{"compound": "U2VSi", "space_group": "Fm-3m", "system": "(100) surface", "method": "ML-RPBE", "adsorption energy of CH3 by RPBE [eV]": 0.32}
{"compound": "CaGeO3(110)", "space_group": "Pm-3m, #221", "method": "ML-RPBE", "adsorption energy of O by RPBE [eV]": 2.78}
{"compound": "lead copper scandium selenide (PbCuScSe3)", "space_group": "Cmcm, #63", "system": "(111)-oriented surface", "method": "ML-RPBE", "adsorption energy of OH by RPBE [eV]": 0.29}
{"compound": "Ti4Sn6Se5S15", "space_group": "Cmm2", "system": "(010) surface", "method": "an ML model of the study of adsorption in HSE06+D4 (starting from r2SCAN's structures)", "adsorption energy of OH by HSE06+D4 [eV]": 0.92}
{"compound": "Ge4Ir6Sb11S9(001)", "space_group": "P1, #1", "method": "ML-RPBE", "adsorption energy of OOH by RPBE [eV]": 3.59}
{"compound": "Ho3Ni3IrOs intermetallic", "space_group": "P-6m2, #187", "system": "(10-10)-oriented surface", "method": "ML-RPBE", "adsorption energy of H by RPBE [eV]": -0.75}
{"compound": "NiAsSe(100)", "space_group": "P213, #198", "method": "ML-DFT (r2SCAN)", "adsorption energy of H2O by r2SCAN [eV]": -0.46}
{"compound": "lanthanum erbium nitride (LaEr4N)", "space_group": "C2/c, #15", "system": "(100)-oriented surface", "method": "ML-RPBE", "adsorption energy of O by RPBE [eV]": -3.54}
{"compound": "CaMgAg5 intermetallic", "space_group": "C2/m, #12", "system": "(171)-oriented surface", "method": "ML-RPBE", "adsorption energy of O by RPBE [eV]": -0.45}
{"compound": "ordered Sn0.25Ge0.5Si0.25(102)", "space_group": "I-42d, #122", "method": "ML-RPBE", "adsorption energy of CO by RPBE [eV]": -0.54}
{"compound": "strontium nitride (Sr2N)", "space_group": "Fd-3m, #227", "system": "(331)-oriented surface", "method": "ML-RPBE", "adsorption energy of S by RPBE [eV]": -2.63}
{"compound": "TaRu3 intermetallic", "space_group": "Pm-3m, #221", "system": "(100)-oriented surface", "method": "ML-DFT (r2SCAN)", "adsorption energy of H2O by r2SCAN [eV]": -0.72}
{"compound": "scandium selenide (Sc2Se3)", "space_group": "Fddd, #70", "system": "(011)-oriented surface", "method": "an ML model of the study of adsorption in HSE06+D4 (starting from r2SCAN's structures)", "adsorption energy of N by HSE06+D4 [eV]": 1.50}
{"compound": "Pt2TiGa intermetallic", "space_group": "Fm-3m, #225", "system": "(110)-oriented surface", "method": "an ML model of the study of adsorption in HSE06 (starting from r2SCAN's structures)", "adsorption energy of CO by HSE06 [eV]": -1.53}
{"compound": "magnesium erbium sulfide (MgEr2S4)", "space_group": "Fd-3m, #227", "system": "(110)-oriented surface", "method": "ML-DFT (r2SCAN)", "adsorption energy of F by r2SCAN [eV]": -0.82}
{"compound": "BaYAlO4", "space_group": "I4mm", "system": "(001) surface", "method": "ML-RPBE", "adsorption energy of H by RPBE [eV]": 0.81}
{"compound": "iron nickel copper boride (Fe2Ni5CuB2)", "space_group": "P4/mbm, #127", "system": "(110)-oriented surface", "method": "ML-RPBE", "adsorption energy of O by RPBE [eV]": -0.42}
{"compound": "zirconium aluminum silicide (Zr4AlSi)", "space_group": "P4/mcc, #124", "system": "(221)-oriented surface", "method": "an ML model of the study of adsorption in HSE06+D4 (starting from r2SCAN's structures)", "adsorption energy of OH by HSE06+D4 [eV]": -2.57}
{"compound": "Cd4Sn3TeO13", "space_group": "R3m", "system": "(10-11) surface", "method": "ML-RPBE", "adsorption energy of COOH by RPBE [eV]": -0.50}
{"compound": "Y5KIn3 intermetallic", "space_group": "P63/mcm, #193", "system": "(10-10)-oriented surface", "method": "an ML model of the study of adsorption in HSE06 (starting from r2SCAN's structures)", "adsorption energy of OH by HSE06 [eV]": -2.79}
{"compound": "barium lanthanum oxide (Ba2La2O5)", "space_group": "P4mm, #99", "system": "(001)-oriented surface", "method": "ML-RPBE", "adsorption energy of OH by RPBE [eV]": 0.74}
{"compound": "sodium silver aluminum germanide (Na2AgAlGe2)", "space_group": "P-4m2, #115", "system": "(100)-oriented surface", "method": "an ML model of the study of adsorption in HSE06+D4 (starting from r2SCAN's structures)", "adsorption energy of H by HSE06+D4 [eV]": -0.33}
{"compound": "La6Co2Pd intermetallic", "space_group": "P-31m, #162", "system": "(10-10)-oriented surface", "method": "an ML model of the study of adsorption in HSE06+D4 (starting from r2SCAN's structures)", "adsorption energy of CO by HSE06+D4 [eV]": -2.46}
{"compound": "sodium tin selenide (Na2SnSe2)", "space_group": "Ibam, #72", "system": "(010)-oriented surface", "method": "an ML model of the study of adsorption in HSE06+D4 (starting from r2SCAN's structures)", "adsorption energy of S by HSE06+D4 [eV]": 0.33}
{"compound": "iron lead arsenide (FePbAs)", "space_group": "P-6m2, #187", "system": "(0001)-oriented surface", "method": "ML-RPBE", "adsorption energy of OOH by RPBE [eV]": 3.69}
{"compound": "Mn6Fe2YN9", "space_group": "C2/m", "system": "(101) surface", "method": "ML-RPBE", "adsorption energy of O by RPBE [eV]": 0.81}
{"compound": "TiZn4", "space_group": "Imma", "system": "(110) surface", "method": "an ML model of the study of adsorption in HSE06 (starting from r2SCAN's structures)", "adsorption energy of Cl by HSE06 [eV]": -1.73}
{"compound": "Zn4In3Si", "space_group": "P4/mmm", "system": "(104) surface", "method": "ML-DFT (r2SCAN)", "adsorption energy of H by r2SCAN [eV]": 0.11}
{"compound": "Rb2Pt2Hg intermetallic", "space_group": "R-3m, #166", "system": "(0001)-oriented surface", "method": "ML-DFT (r2SCAN)", "adsorption energy of S by r2SCAN [eV]": -1.10}
{"compound": "NbRh intermetallic", "space_group": "Pmma, #51", "system": "(001)-oriented surface", "method": "ML-RPBE", "adsorption energy of H by RPBE [eV]": -0.56}
{"compound": "vanadium platinum germanide (VPtGe)", "space_group": "Cmcm, #63", "system": "(110)-oriented surface", "method": "ML-BEEF-vdW, on RPBE's structures", "adsorption energy of H by BEEF-vdW [eV]": -0.21}
{"compound": "Fe5NiSn4Pd2Pt(0001)", "space_group": "R-3m, #166", "method": "ML-RPBE", "adsorption energy of H by RPBE [eV]": 0.02}